Approximate values from a learned model for real and hypothetical materials (not simulated directly)

Within ML-PBEsol, N4ScZr3 in Pm-3m is found to have a phonon-limited resistivity at 300 K of 10.5 μΩ cm.
Within ML-r²SCAN, B12KN8 in P-3m1 is found to have a phonon-limited resistivity at 300 K of 16.8 μΩ cm.
ScAuZnIn in F-43m was studied in ML-PBEsol, where its phonon-limited resistivity at 300 K equals 13.9 μΩ cm.
Cs2UNpS4 in P2/m was studied in ML-r²SCAN, where its phonon-limited resistivity at 300 K equals 66 μΩ cm.
Within ML-r²SCAN, Ag4Fe3Pd6PtSm in I4/mmm is found to have a phonon-limited resistivity at 300 K of 12.3 μΩ cm.
Within ML-PBEsol with spin–orbit coupling, Bi7Na8Ni in P-4 is found to have a phonon-limited resistivity at 300 K of 104 μΩ cm.
Within ML-r²SCAN, Ti5Sc3 in P63/mcm is found to have a phonon-limited resistivity at 300 K of 134 μΩ cm.
Ag2BiCaPd in Pnma was studied in ML-r²SCAN, where its phonon-limited resistivity at 300 K equals 28.4 μΩ cm.
Within ML-r²SCAN, C5Nb5V in C2/m is found to have a phonon-limited resistivity at 300 K of 47 μΩ cm.
Sr4Ag3IrPd3 in Pnma was studied in ML-r²SCAN, where its phonon-limited resistivity at 300 K equals 26.2 μΩ cm.
Within ML-r²SCAN, Al3B16Dy4Mg in Pmm2 is found to have a phonon-limited resistivity at 300 K of 11.3 μΩ cm.
YIr2Si2 in I4/mmm was studied in ML-r²SCAN, where its phonon-limited resistivity at 300 K equals 17.4 μΩ cm.
Within ML-r²SCAN, Al3C6SiTi4V6 in Cm is found to have a phonon-limited resistivity at 300 K of 39.2 μΩ cm.
RhSiY in Pnma was studied in ML-r²SCAN, where its phonon-limited resistivity at 300 K equals 51 μΩ cm.
Within ML-PBEsol with spin–orbit coupling, MoN3SiZn3 in P6_3/m is found to have a phonon-limited resistivity at 300 K of 39.9 μΩ cm.
Hf3Ti10CN14 in Fd-3m was studied in ML-PBEsol, where its phonon-limited resistivity at 300 K equals 28.0 μΩ cm.
B6Sr in Pm-3m was studied in ML-r²SCAN, where its phonon-limited resistivity at 300 K equals 14.6 μΩ cm.
L21 Au2HfIn was studied in ML-PBEsol with spin–orbit coupling, where its phonon-limited resistivity at 300 K equals 20.8 μΩ cm.
Within ML-r²SCAN, CrNb9Zr2 in Pmm2 is found to have a phonon-limited resistivity at 300 K of 76 μΩ cm.
Within ML-r²SCAN, BCNiZr in P4/nmm is found to have a phonon-limited resistivity at 300 K of 23.6 μΩ cm.
Ti5Ge3N in P63/mcm was studied in ML-r²SCAN, where its phonon-limited resistivity at 300 K equals 63 μΩ cm.
La3Er3Al2Ge6 in Imm2 was studied in ML-r²SCAN, where its phonon-limited resistivity at 300 K equals 68 μΩ cm.
Within ML-PBEsol with spin–orbit coupling, Bi2FTe in R-3m is found to have a phonon-limited resistivity at 300 K of 58 μΩ cm.
Within ML-PBEsol with spin–orbit coupling, As2MoSe3Ti3 in P2/m is found to have a phonon-limited resistivity at 300 K of 101 μΩ cm.